## a-Si0.48K0.31Ge0.21O1.535
ML-r2SCAN with HSE06's shift results
remark: a learned potential made the glass; this method failed a lab check
estimated E_Tauc: 5.3 eV

## Mg4Sb2O9 (space group P-3c1), O interstitial (O(i))
ML-HSE results
remark: further charges may be stable
(0/+1) charge transition level above the VBM: 1.2 eV

## ZnSiSbP (space group Cc)
ML-TASK results
estimated band-gap energy: 1.4 eV

## β-Al0.5In0.25Ga1.25O3/β-AlxIn1−xGaO3 (x = 0.75) interface on a (−201) β-Al0.25Ga1.75O3 substrate
an ML model of a dielectric-dependent hybrid + SOC results
remark: this method failed a lab check
VBO (first layer − the second layer): 0.1 eV